film of a-Zr0.7Sc0.3O1.35Ti0.34 on GaN by ML-r2SCAN with hybrid band edges (remark: a learned potential made the glass; this method failed a lab check) -> electron tunneling barrier 0.89 eV
rhombohedral In2HfI6 (space group R-3, No. 148) by ML-r2SCAN+rVV10 -> G 7.0 GPa
trigonal Sc5ZrN4 (space group P-3m1, No. 164), (10-12) facet by ML-r²SCAN -> surface energy γ 1.51 J/m²
tetragonal CuCd2TlS4 (space group I-4, No. 82) by ML-r²SCAN -> κL (avg., isotopically pure, 300 K, r2SCAN-BTE) 5.3 W/m-K
monoclinic C10F12ClN3Te3S (space group Cc, No. 9) by ML-r2SCAN+rVV10 -> enthalpy of formation -0.79 eV/atom
cubic Mn (space group P4_132, No. 213), tin dissolved at low concentration by ML-r²SCAN -> solution energy relative to the elemental solute -0.06 eV
amorphous calcium silicon boron oxide (Si/(Ca+Si+B) = 0.34, B/(Ca+Si+B) = 0.25) by ML-r2SCAN+rVV10 (remark: a learned potential made the glass) -> material density 2.66 g/cm3
orthorhombic Tb4C2Br5 (space group Immm, No. 71) by ML-r2SCAN+rVV10 -> bulk modulus K 37.5 GPa
hexagonal HfV2O7 (space group P6_3/mmc, No. 194) by ML-HSE -> electronic dielectric constant 3.34
orthorhombic MoO3 (space group Pnma, No. 62) by ML-r²SCAN -> static k value 17.7
Na(110) deposited on ZnF2(110) (rutile structure) by ML-r2SCAN+rVV10 with HSE06 band edges -> electron barrier height 0.37 eV
amorphous hafnium titanium aluminum oxide (Ti/(Hf+Ti+Al) = 0.28, Al/(Hf+Ti+Al) = 0.24) by ML-r2SCAN with HSE06's shift (remark: a learned potential made the glass; this method failed a lab check) -> predicted Tauc optical gap 4.30 eV